ML-r2SCAN gives a (111)-oriented Nb11Te4 surface (P2/m) a surface formation energy of 1.34 J/m².
ML-r2SCAN gives the Al3Cd–a-ZrO2 interface (remark: a learned potential made the glass; this method failed a lab check) a WF_eff of 3.60 eV.
ML-r2SCAN gives Ca4Zr4N7 (R3m) a compression modulus of 146 GPa.
ML-r²SCAN+rVV10 with HSE06 band edges predicts that a NiS(10-11) [R3m] contact to ScAlO3(110) [Pnma] (remark: this method failed a lab check) has a Φ_Bn of 3.32 eV.
ML-r2SCAN gives Hf6Sc2La (Fm-3m) a resistivity ρ at 300 K of 104 μΩ·cm.
ML-r²SCAN+rVV10 gives ZnCo2As2 (P4mm) a predicted band gap of 0.00 eV.
ML-r2SCAN predicts that the neutral Bi vacancy (VBi) in Li4Y3BiF16 (P-4) (Bi-rich limit) has a formation energy of 9.68 eV.
ML-r²SCAN+rVV10 predicts that GdBrCl (P63mc) has an isotopically pure average lattice thermal conductivity at room temperature (r2SCAN, BTE) of 4.9 W/mK.
ML-r2SCAN gives amorphous Nb49Si23Ti21Ta7 oxide (remark: a learned potential made the glass) an ε_s of 16.7.
ML-r²SCAN+rVV10 predicts that H35C31N7 (P21/m) has a compression modulus of 13.2 GPa.
ML-r²SCAN with hybrid band edges predicts that amorphous Sr0.8Al0.2O1.1 on Ge (remark: a learned potential made the glass; this method failed a lab check) has a conduction band offset E_c(Sr0.8Al0.2O1.1) − E_c(Ge) of 2.16 eV.
ML-r²SCAN+rVV10 predicts that CaHfGe2S6 (R3) has a hole effective mass m_p* of 1.63 mₑ.
ML-r²SCAN+rVV10 predicts that Rb2BaSrPa2S8 (C2/c) has a m_e* of 10.3 mₑ.
ML-r2SCAN predicts that the neutral Ba vacancy (VBa) in Ba3Pa7Ta2O15 (Pmmm) (Ba-rich limit) has a formation energy of 2.34 eV.
ML-r2SCAN predicts that Sc5MgOs4 (P4/m) has a Drude plasma energy ħΩ_p of 4.18 eV.
ML-r²SCAN with HSE06 band edges predicts that the interface between ScZn and c-BN(001) (remark: this method failed a lab check) has a Φ_Bn of 3.15 eV.